Surrogate-model predictions

## Pt₃Sn(111) deposited on Zr-terminated aluminium diboride-type ZrB₂(0001)
surrogate r²SCAN+rVV10 results
remark: this method has passed no lab check, and failed one on pairs that react
work of separation (WoS): 4.9 J/m²

## I4/mmm WSi₂(110) on I4/mcm CoSn₂(110)
surrogate r²SCAN+rVV10 results
work of interfacial separation: 2.3 J/m²

## Pd(111) deposited on scheelite-type CaWO₄(112)
surrogate r²SCAN+rVV10 results
remark: this method failed a lab check: a work of adhesion's change between two substrates
work of separation (WoS): 0.8 J/m²

## F4̄3m GaAs(111)A on R3̄m NaLuS₂(0001)
surrogate r²SCAN+rVV10 results
work of interfacial separation: 0.6 J/m²

## P4/mmm MnPt(101) on P63/mmc Ti3AlC2(0001)
surrogate r²SCAN+rVV10 results
work of interfacial separation: 4.2 J/m²

## Pm3̄m LuPd(100) on Pbcn W₂C(010)
surrogate r²SCAN+rVV10 results
work of interfacial separation: 4.6 J/m²

## P63/mmc Ti3AlC2(0001) on R-3m KSmS2(0001)
surrogate r²SCAN+rVV10 results
remark: this method failed a lab check: work of separation
work of interfacial separation: 0.4 J/m²

## Pnma TiB(101) on I4/mcm Ta₂B(101)
surrogate r²SCAN+rVV10 results
work of interfacial separation: 4.5 J/m²